## AuSmZn$_3$O$_6$ (space group No. 167), Zn interstitial migration, ion charge: 2, path: the easiest
ML-r2SCAN on a learned potential's paths results
activation energy for migration: 0.56 eV

## Y3Mn3Fe2B12 (space group C2/m)
ML-r²SCAN results
bulk modulus: 185 GPa

## Cd(0001) on top of HfO$_2$(001) (baddeleyite type)
ML-r2SCAN+rVV10 results
remark: this method failed a lab check
ideal work of separation (W$_{sep}$): 0.58 J m⁻²

## amorphous Hf$_{14}$Se$_7$S$_{79}$
ML-r²SCAN results
remark: a learned potential made the glass
static relative permittivity: 8.0